ML-r²SCAN gives orthorhombic Al$_5$P$_3$Te$_3$ (No. 25) a hole density of states mass of 1.49 m_e.
ML-r²SCAN+rVV10 shifted to the HSE06 gap predicts that tetragonal Li$_5$Cs$_2$O$_2$Cl$_3$ (No. 139) has a predicted onset above band gap of 0.285 eV.
ML-r²SCAN+rVV10 and r²SCAN predicts that monoclinic PbBAsS$_4$ (No. 4) has a largest shear thickness coupling k2 of 1.8 %.
ML-r²SCAN gives monoclinic Pt$_3$Pd$_3$ZrSr$_{12}$O$_{23}$ (No. 15) a vibrational free energy (50 K) of 54.1 meV/atom.
ML-r²SCAN predicts that hexagonal B$_3$ZnSi$_2$ (No. 191) has a lowest plasmon of 13.6 eV.
ML-r²SCAN+rVV10 gives monoclinic InBeSbS$_4$ (No. 11) a predicted least direct gap with spin-orbit coupling of 1.63 eV.
ML-r²SCAN+rVV10 predicts that a film of Al(001) on B-ended CuAl2-structured Ta$_2$B(001) has a spacing of 1.46 Å.
ML-r²SCAN gives rhombohedral SnInCrY$_2$Te$_6$ (No. 166) a states at Fermi level with spin-orbit coupling of 0.176 per eV per atom.
ML-r²SCAN and HSE06 gives monoclinic Nb$_4$TiBa$_3$O$_{15}$ (No. 7) a strongest infrared line's intensity of 4555 km/mol.
ML-r²SCAN predicts that Co3Ge4 (C2/m) has an elastic constant (C33) of 241 GPa.
ML-r²SCAN predicts that orthorhombic GaCuSr$_2$O$_5$ (No. 63) has a density of 5.49 g/cm³.
ML-r²SCAN shifted to the HSE06 gap predicts that monoclinic Ag$_2$ZnN$_2$O$_6$ (No. 12) has a predicted onset above band gap of 0.320 eV.